crystal	theory	remark	result
a-Sb26Se74	ML-HSE06	a learned potential made the glass	estimated energy gap excluding band tails 1.39 eV
a-Ge23Sb16Te61	ML-HSE06	a learned potential made the glass	estimated energy gap excluding band tails 1.20 eV
amorphous 66.3SiO2-12.4Sc2O3-15.4TiO2-5.9Al2O3 (mol%)	ML-HSE06	a learned potential made the glass	estimated band gap (tail states included) 4.72 eV
a-Ge31As26S43	ML-r2SCAN+D3	a learned potential made the glass	estimated energy gap excluding band tails 1.65 eV
a-Ge25Sb15Se60	ML-HSE06	a learned potential made the glass	estimated energy gap excluding band tails 2.06 eV
amorphous Ge21Ga15Se64	ML-HSE06	a learned potential made the glass	estimated energy gap excluding band tails 2.20 eV
amorphous As42Ga7Ge8Se43	ML-HSE06	a learned potential made the glass	estimated energy gap excluding band tails 1.97 eV
a-Ge57Sb7Te36	ML-HSE06	a learned potential made the glass	estimated energy gap excluding band tails 1.26 eV
a-Si0.61Sr0.2Ti0.19O1.617N0.122	ML-r2SCAN	a learned potential made the glass	estimated band gap (tail states included) 2.82 eV
amorphous 63.5GeO2-17.6Ta2O5-18.8MgO (mol%)	ML-r2SCAN	a learned potential made the glass	estimated band gap (tail states included) 3.75 eV
amorphous As29Si24Se32Te15	ML-r2SCAN+D3	a learned potential made the glass	estimated energy gap excluding band tails 1.64 eV
a-As19Si10Ga13Te50Se8	ML-HSE06	a learned potential made the glass	estimated energy gap excluding band tails 1.57 eV
amorphous 78SiO2-22MgO (mol%)	ML-HSE06	a learned potential made the glass	estimated band gap (tail states included) 5.64 eV
amorphous 66SrO-34SiO2 (mol%)	ML-r2SCAN	a learned potential made the glass	estimated band gap (tail states included) 3.82 eV
amorphous 43.7Al2O3-34.8Ta2O5-12.5SrO-8.9SiO2 (mol%)	ML-r2SCAN	a learned potential made the glass	estimated band gap (tail states included) 3.88 eV
amorphous Sb62Y29Al9 oxynitride with 30% N	ML-HSE06	a learned potential made the glass	estimated band gap (tail states included) 2.96 eV
amorphous Si19As7Sb9Te57S8	ML-r2SCAN+D3	a learned potential made the glass	estimated energy gap excluding band tails 1.29 eV
amorphous Si60Mg25Y15 oxynitride with 24% N	ML-r2SCAN	a learned potential made the glass	estimated band gap (tail states included) 3.63 eV
a-As49Te51	ML-r2SCAN+D3	a learned potential made the glass	estimated energy gap excluding band tails 1.03 eV
a-Ga53As47	ML-HSE06	a learned potential made the glass	estimated energy gap excluding band tails 1.97 eV
amorphous Sb48Y29Al23 oxide	ML-HSE06	a learned potential made the glass	estimated band gap (tail states included) 4.16 eV
a-Si0.44La0.29Y0.27O1.209N0.341	ML-HSE06	a learned potential made the glass	estimated band gap (tail states included) 4.35 eV
a-As43Si8S49	ML-r2SCAN+D3	a learned potential made the glass	estimated energy gap excluding band tails 2.00 eV
amorphous As18Sb7Se35Te40	ML-HSE06	a learned potential made the glass	estimated energy gap excluding band tails 1.48 eV
amorphous 63.5SiO2-30.7MgO-5.8Sc2O3 (mol%)	ML-HSE06	a learned potential made the glass	estimated band gap (tail states included) 5.59 eV
a-As19Si14S67	ML-r2SCAN+D3	a learned potential made the glass	estimated energy gap excluding band tails 2.48 eV
amorphous 49.3Al2O3-43.3SiO2-7.5TiO2 (mol%)	ML-r2SCAN	a learned potential made the glass	estimated band gap (tail states included) 3.29 eV
a-Ga8As10Se82	ML-r2SCAN+D3	a learned potential made the glass	estimated energy gap excluding band tails 1.44 eV
a-Ge33Sb21Mn16Si30	ML-r2SCAN+D3	a learned potential made the glass	estimated energy gap excluding band tails 1.44 eV
amorphous Sr80Sb18Sc2 oxide	ML-HSE06	a learned potential made the glass	estimated band gap (tail states included) 3.81 eV
amorphous Si74Sc15Y6Al5 oxide	ML-HSE06	a learned potential made the glass	estimated band gap (tail states included) 5.82 eV
amorphous Ta55Sr25Si20 oxide	ML-r2SCAN	a learned potential made the glass	estimated band gap (tail states included) 3.88 eV